Estimated by a model fitted to DFT

crystal & space group & case & method & result \\
\hline
zinc-blende GaAs & F-43m & (Zn_Ga + La_Ga) complex & ML-HSE06 hybrid DFT & binding energy Eb (energy released on pairing) for La_Ga^{0} + Zn_Ga^{-} + h⁺ -> (La_Ga-Zn_Ga)^{0} 0.16 eV \\
CaF2 & Fm-3m & Ge migration by the interstitial mechanism, fluorite-type, charge 0 & ML-estimated HSE06 hybrid DFT & migration barrier 0.74 eV \\
antiferrodistortive SrTiO3 & - & (Nb_Ti + Cl_O) complex & ML-predicted HSE06 hybrid DFT & binding energy Eb (energy released on pairing) for neutral pair from neutral constituents -0.3 eV \\
SiC & P63mc & W migration by the vacancy mechanism, 4H, on C's site, paired with a vacancy of C, charge +1 & ML-HSE06 hybrid DFT & migration barrier 4.68 eV \\